Compound; Functional; Remark; Result
amorphous Ge13Te36Sn51; ML-r2SCAN; a learned potential made the glass; zero-frequency dielectric constant 38.0
SiO2 (001) [I-42d] covered by Ti3AlN (100) [Pm-3m], coincidence cell 3; ML-r2SCAN+rVV10; this method failed a lab check; work of separation per unit area 2.40 J m-2
Cu3Au (111)–TiSi-ended Ti5Si3 (0001) interface; ML-r2SCAN+rVV10; this method failed a lab check; interface separation energy 2.98 J m-2
film of Pd (110) [Fm-3m] on Ag2ZnSiS4 (010) [Pc]; ML-r2SCAN+rVV10 with HSE06 band edges; this method failed a lab check; n-type Schottky barrier height 1.62 eV